Estimates from a network trained on simulations for possibly hypothetical materials (not first-principles results)

We ran ML-r²SCAN on a hexagonal HgPd7(10-10) slab (P-6m2, No. 187) and found that its surface energy γ is 1.41 J/m2.
When a-ZrO2-Ga2O3 (33.3 mol% Ga2O3, balance ZrO2) is calculated with ML-r2SCAN with HSE06's shift (remark: a learned potential made the glass; this method failed a lab check), the estimated Tauc gap is 4.96 eV.
When rhombohedral B2FeO6Y (R-3, No. 148) is calculated with ML-r2SCAN+U, the ΔE_f is -2.84 eV/atom.
We ran ML-r²SCAN on the interface between RuCu and amorphous ZrO2 (remark: a learned potential made the glass; this method failed a lab check) and found that its effective gate work function φ_m,eff is 4.22 eV.